Machine-learning estimates, not calculations

When CsCl-type YbIn(110)/cubic Ir(100) is calculated with ML-estimated r²SCAN+rVV10, the ideal work of separation is 4.3 J/m2.
When P63/mmc Ti2InN(0001) on Pm-3m PaIr3(100) is calculated with ML-estimated r²SCAN+rVV10, the ideal work of separation is 5.9 J/m2.
We ran ML-estimated r²SCAN+rVV10 on the Sc(0001)/HfO2(110) (polar orthorhombic hafnia structure) interface (remark: this method failed a lab check: a work of adhesion's change between two substrates) and found that its ideal work of separation is 2.3 J/m2.
We ran ML-estimated r²SCAN+rVV10 on P-3m1 Co2AlSi2(01-11) on Pm-3m LaCd(100) and found that its ideal work of separation is 2.8 J/m2.
When Fm-3m Ag(100) on I222 Ag2BaSnSe4(010) is calculated with ML-estimated r²SCAN+rVV10 (remark: this method failed a lab check: work of separation), the ideal work of separation is 0.9 J/m2.
We ran ML-estimated r²SCAN+rVV10 on Fd-3m TiW(110) [bcc (110)] on R3c BiAlO3(11-20) (remark: this method failed a lab check: work of separation) and found that its ideal work of separation is 3.8 J/m2.
When cubic LiZn(100)/tetragonal Ti5Si4(001) is calculated with ML-estimated r²SCAN+rVV10, the ideal work of separation is 2.4 J/m2.
When cubic V3Si(100)/fcc Pd(110) is calculated with ML-estimated r²SCAN+rVV10, the ideal work of separation is 4.9 J/m2.